Estimates, from a fitted model

ML-estimated band gap [electron volts]
Cs₀.₅Na₀.₅Br = 6.6
Li₂MgGe₂.₂₅Sn₀.₇₅S₈ (Fd-3m) = 2.4
Na₄Mg(SnSe₃)₂ = 2.0
SrMg2Bi2 = 0.44
K₁.₄Rb₀.₆ZnS₂ = 3.8
Bi₃SbSe₇ = 0.72
Cd₃Te₂Se = 1.4
Dy₈As₂S₁₅ = 2.3